Properties predicted by machine learning (not first-principles results).

At the ML-r2SCAN level, the (11-20) facet of NaScZr<sub>2</sub>S<sub>6</sub> (sodium scandium zirconium sulfide) (space group P-31m) shows an E<sub>surf</sub> of 0.54 J m-2.
At the ML-r2SCAN+D4 level, the (0001) facet of BiSe (bismuth monoselenide) (space group P-3m1) shows an E<sub>surf</sub> of 0.11 J m-2.
According to ML-r2SCAN+rVV10, the (10-2) surface of C8HN4O2Rb (space group P21/c) has an E<sub>surf</sub> of 0.20 J m-2.
At the ML-r2SCAN level, the (221) facet of Sc<sub>2</sub>HfS<sub>4</sub> (scandium hafnium sulfide) (space group Cmmm) shows an E<sub>surf</sub> of 0.59 J m-2.